Surrogate-model predictions

surrogate r²SCAN+rVV10 predicts that Mo(110)/Ta-terminated TaB2(0001) (remark: this method has passed no lab check, and failed one on pairs that react) has a work of separation of 5.61 J/m².
surrogate r²SCAN+rVV10 gives PtAl(100) on top of Ti5Al2C3(0001) a work of separation of 3.99 J/m².
surrogate r²SCAN+rVV10 gives Fm-3m Ca(110) on Pm-3n V3Si(110) a work of separation of 2.15 J/m².
surrogate r²SCAN+rVV10 gives Y4C5(010) on top of Ta(110) a work of separation of 3.84 J/m².
surrogate r²SCAN+rVV10 predicts that Fm-3m Mg2Ge(110) on Fm-3m Mg2Si(110) has a work of separation of 2.04 J/m².
surrogate r²SCAN+rVV10 predicts that ScAl3(111) on top of HfSe2(0001) (remark: this method failed a lab check: work of separation) has a work of separation of 0.6 J/m².
surrogate r²SCAN+rVV10 gives PdCoO2(0001) on top of hexagonal Co(0001) a work of separation of 4.61 J/m².
surrogate r²SCAN+rVV10 predicts that Ce(111) on YAlO3(010) (orthorhombic perovskite structure) (remark: this method failed a lab check: a work of adhesion's change between two substrates) has a work of separation of 2.99 J/m².
surrogate r²SCAN+rVV10 gives Ag(100) on top of PmPo(100) a work of separation of 1.44 J/m².
surrogate r²SCAN+rVV10 gives Nb5Si3(100) on top of Mo3Te4(10-11) a work of separation of 1.96 J/m².
surrogate r²SCAN+rVV10 gives V3Sn(111) on top of Os(0001) a work of separation of 5.65 J/m².
surrogate r²SCAN+rVV10 predicts that LiZn(100) on top of Li3TaO4(001) (remark: this method failed a lab check: work of separation) has a work of separation of 1.16 J/m².
surrogate r²SCAN+rVV10 gives C2/c Ta6S(10-1) on F-43m BN(110) (remark: this method failed a lab check: work of separation) a work of separation of 2.13 J/m².
surrogate r²SCAN+rVV10 gives P6/mmm NbAu2(10-11) on R-3m RbSmS2(0001) (remark: this method failed a lab check: work of separation) a work of separation of 0.45 J/m².
surrogate r²SCAN+rVV10 gives Si(111) on top of AlP(111)B a work of separation of 2.05 J/m².
surrogate r²SCAN+rVV10 predicts that I-42d ZnSnAs2(110) on Fm-3m PbF2(110) has a work of separation of 0.74 J/m².
surrogate r²SCAN+rVV10 gives YB2(10-11) on top of PbS(110) (remark: this method failed a lab check: work of separation) a work of separation of 1.66 J/m².
surrogate r²SCAN+rVV10 predicts that Sr2Nb5O9(001) on top of V3B2(100) has a work of separation of 3 J/m².
surrogate r²SCAN+rVV10 predicts that TiGe2(010) on top of MoSi2(110) has a work of separation of 2.52 J/m².
surrogate r²SCAN+rVV10 predicts that Fm-3m Ir(111) on P63/mmc Zn(10-10) has a work of separation of 4.09 J/m².
surrogate r²SCAN+rVV10 predicts that Ag(111)/NbC(110) (remark: this method has passed no lab check, and failed one on pairs that react) has a work of separation of 2.62 J/m².
surrogate r²SCAN+rVV10 predicts that Fm-3m YH2(111) on Pbcn Mo2C(101) has a work of separation of 2.73 J/m².
surrogate r²SCAN+rVV10 predicts that CoSn(10-10) on top of CaCd2P2(10-11) (remark: this method failed a lab check: work of separation) has a work of separation of 1.3 J/m².
surrogate r²SCAN+rVV10 gives SrHfO3(101) on top of CsCl(100) a work of separation of 0.69 J/m².
surrogate r²SCAN+rVV10 predicts that Cu2HgSiTe4(110) on top of LaYO3(100) has a work of separation of 0.82 J/m².
surrogate r²SCAN+rVV10 predicts that Co2B(211) on top of Ta2C(0001) has a work of separation of 5.57 J/m².
surrogate r²SCAN+rVV10 predicts that Mo(111) on top of TaNi2(110) has a work of separation of 4.97 J/m².
surrogate r²SCAN+rVV10 gives R-3m B(10-11) on P63/mmc MoS2(0001) a work of separation of 1.2 J/m².
surrogate r²SCAN+rVV10 predicts that Be(0001)/SrF2(110) (remark: this method failed a lab check: a work of adhesion's change between two substrates) has a work of separation of 0.31 J/m².
surrogate r²SCAN+rVV10 gives As2O5(100) on top of LiH(100) a work of separation of 1.75 J/m².
surrogate r²SCAN+rVV10 gives Ta(110) on KBr(001) (rock salt structure) (remark: this method failed a lab check: a work of adhesion's change between two substrates) a work of separation of 0.48 J/m².
surrogate r²SCAN+rVV10 predicts that Nb3Au(110) on top of LuPd(110) has a work of separation of 3.18 J/m².